Surrogate-model predictions

| crystal | symmetry | system | theory | result |
|---|---|---|---|---|
| Ge | - | +2 state of vacancy-assisted Te on Ge sites (with V_Ge), diamond-cubic | surrogate r2SCAN | diffusion barrier 1.39 eV |
| rutile TiO2 | - | F_O-V_O pair, q = +3 | ML-predicted r2SCAN | migration barrier 1.04 eV |
| 3C-SiC | - | Cu on interstitial sites, q = 0 | ML-predicted r2SCAN | hopping barrier for long-range diffusion 1.28 eV |
| HfO2 | - | N(i) with charge +3, polar orthorhombic | estimated r2SCAN | migration barrier 0.88 eV |
| GeO2 | - | Mn interstitial in the +3 charge state, α-quartz | ML-predicted r2SCAN | kinetic barrier to long-range diffusion 0.39 eV |
| Si | - | Br atom at an interstitial site, q = -1, diamond-cubic | surrogate r2SCAN | kinetic barrier to long-range diffusion 1.02 eV |
| GaAs | F-43m | migration of interstitial oxygen, zinc-blende, charge 0 | surrogate HSE06 | energy barrier for diffusion (excluding formation) 2.04 eV |
| zinc-blende CdTe | - | interstitial vanadium diffusion, q=+4 | ML-estimated r2SCAN meta-GGA | migration barrier 1.33 eV |
| wurtzite GaN | - | Fe_i, q = +3 | surrogate r2SCAN | diffusion barrier 1.55 eV |
| rock-salt MgO | - | vacancy-assisted Nb on Mg sites (with V_Mg) carrying total charge 0 | estimated HSE06 | migration barrier 3.35 eV |
| diamond | - | Ag_C–V_C complex in charge state 0 | ML-estimated HSE06 | migration barrier 9.1 eV |
| Al | - | O interstitial, fcc | ML-predicted r2SCAN | migration barrier 0.74 eV |